Estimates, from a fitted model

# ML-estimated coefficient of thermal conductivity [W/(m K)]; ML-estimated mean atomic volume [Å³/atom]; ML-estimated heat of formation [eV/atom]; ML-estimated compression modulus [GPa]; ML-estimated highest phonon frequency [meV]
Al0.88Tl1.12Te1.9 is 0.53 31 -0.50 22.7 41
BClO is 5.2 18.7 -1.89 10.4 200
Br4CdK2 is 0.76 34 -1.66 14.7 23
Al0.3In0.7As is 6.6 26 -0.38 64 44
Cs2GeSe3 is 0.62 38 -1.07 13.9 37
Er2MgC2 is 15.8 16.5 -0.48 111 66
BeAl1.97Mo0.03O4 (Pnma, #62) is 27.2 8.1 -3.40 242 110
Cl7LuSr2 is 0.98 27 -2.75 31.8 33
Ca0.41Ba0.59F2 is 3.06 16.7 -4.22 62 45
Rb2Li2Mg2SnF10 is 1.29 13.7 -3.20 45.6 70
NaGe2LaH2O7 is 1.65 12.6 -2.19 68 220
CaK4O12S3 (Im-3m, #229) is 1.25 15.3 -2.20 35.4 140
Eu2Nb6O19Pb2 is 1.52 13.1 -2.83 145 100
RbHSe2O6F2 is 1.13 15.4 -1.22 16.5 190
Mo2RuS6 is 25.4 17.4 -0.74 64 58
S6Si2Zn3 is 2.92 21 -0.89 43.7 71
BaSe2.95S0.05 is 0.87 29 -1.20 33.2 36
BiCdCl2S is 0.60 25 -0.88 38.6 37
Si3P4Pd is 9.0 17.9 -0.36 109 64
RbNa3Te2 is 1.47 34 -1.12 18.2 20
Ag2O8PtS2 (P-1, #2) is 1.33 13.8 -1.07 39.2 140
P3Pd (Im-3) is 9.5 16.9 -0.34 120 59
Nb3.54Ni0.46 is 22.7 17.3 -0.06 188 32
SrMg(GeO3)2 (R-3) is 4.02 12.6 -2.58 108 110
CoRh2Se4 is 2.11 17.9 -0.44 88 33
CuSb4 is 8.2 27 0.01 53 22
Sc0.28Yb1.72Si2O7 is 4.03 12.4 -3.50 152 130
CdCl2O2Sn2 is 1.02 22 -1.34 28.6 68
VSbRh is 5.5 17.7 -0.40 133 31
BiORh is 6.0 16.1 -0.74 145 53
Cu0.68Ag0.3TmTe2 is 0.93 28 -0.98 46.8 22
In0.68Al0.32As is 6.4 26 -0.39 65 44